# Neural-network predictions for known or invented materials (not calculations)

Calculations on P-4m2 HgCdTe2(100) [zincblende (110)] on Pnma Sr2Si(100) with ML-r2SCAN+rVV10 with HSE06 band edges yield a valence band offset ΔE<sub>v</sub> (positive if lower in the substrate) of -0.55 eV.
With ML-DFT (r2SCAN), we obtain for amorphous Ge12Te42Se37S9 (remark: a learned potential made the glass) a dielectric constant κ (static) of 17.9.